Machine-learning estimates for materials that may not exist

## hexagonal MgZr₅Al₃ [P6₃/mcm], neutral V_Al, Al-rich
ML-r2SCAN results
formation enthalpy: 3.20 eV

## Pnnm PtO2(100) on P-4m2 AlInAs2(100) [zincblende (110)]
ML-r2SCAN+rVV10 results
remark: this method failed a lab check
interface separation energy: 2.98 J m-2

## amorphous 83.7SiO2·9.3Al2O3·7Y2O3
ML-r2SCAN+rVV10 results
remark: a learned potential made the glass
mass density: 2.70 g/cc

## cubic Zr₂Sc₂Al₃Zn [Im3̄m]
ML-r2SCAN results
bulk modulus B: 93 GPa

## Pd₃Sn deposited on c-BN (110)
ML-r2SCAN results
areal energy density of the interface: 3.91 J m-2

## PbZrO3/Y0.5Bi0.5Al0.25Sc0.75O3 on SrSnO3(001)
an ML model of a dielectric-dependent hybrid+SOC results
remark: this method failed a lab check
CBO (Y₀.₅Bi₀.₅Al₀.₂₅Sc₀.₇₅O₃ − PbZrO₃): 0.65 eV

## amorphous Ge₀.₃₅Pb₀.₃₅Te₀.₃O₁.₆₅
ML-r2SCAN with HSE06's shift results
remark: a learned potential made the glass; this method failed a lab check
predicted E_Tauc: 3.75 eV

## TiAl (101) on a B-terminated TaB₂ (0001) (aluminium diboride structure) substrate
ML-r2SCAN+rVV10 results
remark: this method failed a lab check
work of interfacial separation per unit area: 4.28 J m-2

## amorphous Ge40Ag38Sc15Ti7 oxide
ML-r2SCAN+rVV10 results
remark: a learned potential made the glass
ΔE_f: -1.89 eV per atom

## AlP₀.₆₈₇₅Sb₀.₃₁₂₅/Hg₀.₃₇₅Zn₀.₆₂₅S₀.₅Te₀.₅ heterojunction on a (001) InP substrate
ML-HSE06+SOC results
remark: this method failed a lab check
VBO (AlP₀.₆₈₇₅Sb₀.₃₁₂₅ − Hg₀.₃₇₅Zn₀.₆₂₅S₀.₅Te₀.₅): 0.16 eV

## orthorhombic Sc₂S₃ [Fddd], Scᵢ migration, ion charge: 3, path: the easiest
ML-HSE06 on a learned potential's paths results
diffusion barrier: 2.14 eV

## triclinic BaGe₈Se₁₄O₃ [P1̄]
ML-r2SCAN results
average linear thermal expansion coefficient at 300 K: 13.7 10⁻⁶/K